Estimates, from a fitted model

Columns: ML-estimated bandgap [electronvolts]; ML-estimated room-temperature thermal conductivity [W/(m K)]; ML-estimated Young's modulus [GPa]
Na$_{2}$Ni$_{2}$S$_{3}$O$_{12}$ 4.44 3.6 92
Sb$_{1.8}$Cr$_{0.2}$Te$_{3}$ 0.23 1.0 47.3
Ba$_{2}$CuTe$_{0.94}$W$_{0.06}$O$_{6}$ 2.65 2.3 125
Yb$_{0.9}$Fe$_{0.1}$Sb$_{2}$S$_{4}$ 0.99 0.9 45.1
FeSr$_{2}$Si$_{3}$Se$_{6}$O$_{3}$ 2.38 1.2 52
NiO$_{0.84}$F$_{0.16}$ (space group R-3m) 3.74 13 195
YbBiW2O9 3.65 2.2 135
Mn$_{0.9}$Fe$_{0.1}$O (manganese iron oxide) 3.44 4.5 138
SrZnSe$_{2}$ (strontium zinc selenide) 2.63 1.3 64
Na3WBr0.6Cl0.4O4 (space group #129) 4.83 1.5 45.7
STe 1.38 1.9 32.5
Cu$_{1.7}$Ag$_{0.3}$ZnSnS$_{4}$ 1.48 2.5 75
C$_{5}$N$_{9}$OY$_{3}$ 4.01 5.3 98
MnO4Se2 3.52 2.5 51
CsOsO$_{3}$ (cesium osmium oxide) 0.48 2.7 60
Al0.42Ga0.58P 2.36 29 129